Crystal, Functional, Remark, Result
a-Ti0.35Ta0.33Si0.32O1.575N0.394, ML-r2SCAN meta-GGA, a learned potential made the glass, estimated gap with tail states 2.37 eV
amorphous Ge46La33Sc21 oxynitride with 21% N, ML-r2SCAN meta-GGA, a learned potential made the glass, estimated gap with tail states 3.15 eV
amorphous 98.5SiO2-1.5La2O3 (mol%), ML-r2SCAN meta-GGA, a learned potential made the glass, estimated gap with tail states 5.10 eV
amorphous 39.1SiO2-35.9MgO-8.7Y2O3-16.3TiO2 (mol%), ML-r2SCAN meta-GGA, a learned potential made the glass, estimated gap with tail states 3.40 eV
amorphous 45.2Nb2O5-28.7Al2O3-22.6SrO-3.5TiO2 (mol%), ML-r2SCAN meta-GGA, a learned potential made the glass, estimated gap with tail states 3.37 eV
a-Sb9Ge10Ga5Se76, ML-r²SCAN+D3, a learned potential made the glass, estimated gap without tail states 1.45 eV
a-As21Ga8Si3Se68, ML-HSE06 hybrid DFT, a learned potential made the glass, estimated gap without tail states 2.11 eV
amorphous 40Ga2O3-36Al2O3-24La2O3 (mol%), ML-HSE06 hybrid DFT, a learned potential made the glass, estimated gap with tail states 4.88 eV
amorphous 34.9Al2O3-23.8Y2O3-34.9SiO2-6.3TiO2 (mol%), ML-r2SCAN meta-GGA, a learned potential made the glass, estimated gap with tail states 3.67 eV
amorphous Si58La31Al11 oxide, ML-HSE06 hybrid DFT, a learned potential made the glass, estimated gap with tail states 5.76 eV
amorphous Si71Sr21Y8 oxynitride with 5% N, ML-HSE06 hybrid DFT, a learned potential made the glass, estimated gap with tail states 5.00 eV
amorphous As37Ga16S47, ML-HSE06 hybrid DFT, a learned potential made the glass, estimated gap without tail states 2.16 eV